Properties predicted by machine learning for real and hypothetical materials.

We ran ML-r2SCAN on the (010) surface of AgLa2OsO6 [P21/c] (from the bulk band edges) and found that its valence band maximum below the vacuum level is 4.78 eV. When the (102) face of Ba3FeAsS7 [No. 62] (from the bulk band edges) is calculated with ML-HSE06, the valence band maximum below the vacuum level is 5.36 eV. We ran ML-r2SCAN on the (110) surface of Ca2Y2O5 [Cmc21] (from the bulk band edges) and found that its valence band maximum below the vacuum level is 4.86 eV. We ran ML-HSE06 on the (010) surface of PbCrO4 [P21/c] (from the bulk band edges) and found that its valence band maximum below the vacuum level is 8.00 eV. We ran ML-HSE06 on the (0001) face of alpha-chromia (from the bulk band edges) and found that its valence band maximum below the vacuum level is 5.95 eV. When the (100) face of ordered K0.5Li0.5VO3 [No. 15] (from the bulk band edges) is calculated with ML-HSE06, the valence band maximum below the vacuum level is 7.28 eV. We ran ML-HSE06 on the (01-12) surface of SrAl2O(BO3)2 [R32] (from the bulk band edges) and found that its valence band maximum below the vacuum level is 7.96 eV. We ran ML-r2SCAN+U on the (110) face of LuGeSe4 [No. 15] (from the bulk band edges) and found that its valence band maximum below the vacuum level is 5.79 eV. We ran ML-HSE06 on the (011) surface of Cu2SiS3 [P21/c] (from the bulk band edges) and found that its valence band maximum below the vacuum level is 5.76 eV. We ran ML-r2SCAN on the (10-10) face of La3MnAgS7 [No. 173] (from the bulk band edges) and found that its valence band maximum below the vacuum level is 4.91 eV. When the (100) face of LaAgTeS [No. 14] (from the bulk band edges) is calculated with ML-r2SCAN, the valence band maximum below the vacuum level is 5.13 eV. When the (21-30) surface of LiCdSb [P63mc] (from the bulk band edges) is calculated with ML-r2SCAN, the valence band maximum below the vacuum level is 3.89 eV. We ran ML-r2SCAN+rVV10 on the (011) face of C8H7PrO9 [No. 2] (from the bulk band edges) (remark: 4f levels left out) and found that its valence band maximum below the vacuum level is 6.77 eV. When the (100) surface of Ga7As3O18 [P-1] (from the bulk band edges) is calculated with ML-r2SCAN, the valence band maximum below the vacuum level is 8.15 eV. When the (111) face of Cs2S (cesium sulfide) [No. 225] (from the bulk band edges) is calculated with ML-HSE06, the valence band maximum below the vacuum level is 3.03 eV. We ran ML-HSE06 on the (110) surface of AgZnGaSe3 [I-42d] (from the bulk band edges) and found that its valence band maximum below the vacuum level is 6.01 eV. We ran ML-HSE06 on the (010) face of ordered SrTe0.2Se0.8 [No. 71] (from the bulk band edges) and found that its valence band maximum below the vacuum level is 4.84 eV. When the (0001) face of Zn4Ag4SnPbO9 [No. 146] (from the bulk band edges) is calculated with ML-r2SCAN+rVV10, the valence band maximum below the vacuum level is 4.83 eV. When the (100) face of Na3BiSe3 [No. 198] (from the bulk band edges) is calculated with ML-r2SCAN+rVV10, the valence band maximum below the vacuum level is 5.00 eV. We ran ML-HSE06 on the (011) face of ZnMoO4 (zinc molybdate) [No. 63] (from the bulk band edges) and found that its valence band maximum below the vacuum level is 9.05 eV. We ran ML-HSE06 on the (111) face of Na2SO4·8H2O [No. 2] (from the bulk band edges) and found that its valence band maximum below the vacuum level is 7.63 eV. When the (010) surface of As4SeS2 [Pnma] (from the bulk band edges) is calculated with ML-HSE06, the valence band maximum below the vacuum level is 5.94 eV. When the (210) surface of SrSe [Fm-3m] (from the bulk band edges) is calculated with ML-HSE06, the valence band maximum below the vacuum level is 5.07 eV. We ran ML-HSE06 on the (201) face of Ti3Al8Co2O21 [No. 123] (from the bulk band edges) and found that its valence band maximum below the vacuum level is 7.92 eV. We ran ML-HSE06 on the (10-1) face of YCuO2 [No. 11] (from the bulk band edges) and found that its valence band maximum below the vacuum level is 5.26 eV. When the (100) face of BaV(PO4)2 [No. 12] (from the bulk band edges) is calculated with ML-HSE06, the valence band maximum below the vacuum level is 9.04 eV. When the (101) face of ZnGa2O4 (zinc gallate) [No. 74] (from the bulk band edges) is calculated with ML-r2SCAN, the valence band maximum below the vacuum level is 5.24 eV. We ran ML-HSE06 on the (0001) face of TlTbSe2 [No. 166] (from the bulk band edges) (remark: 4f levels left out) and found that its valence band maximum below the vacuum level is 3.78 eV. When the (101) face of SrV3O8 [No. 12] (from the bulk band edges) is calculated with ML-HSE06, the valence band maximum below the vacuum level is 7.68 eV. We ran ML-r2SCAN on the (102) face of GdBi2O4Br [No. 123] (from the bulk band edges) and found that its valence band maximum below the vacuum level is 5.92 eV. When the (11-22) surface of LuTiSbO6 [P312] (from the bulk band edges) is calculated with ML-r2SCAN, the valence band maximum below the vacuum level is 7.71 eV. We ran ML-HSE06 on the (10-12) face of YSc(PO4)2 [No. 164] (from the bulk band edges) and found that its valence band maximum below the vacuum level is 8.66 eV.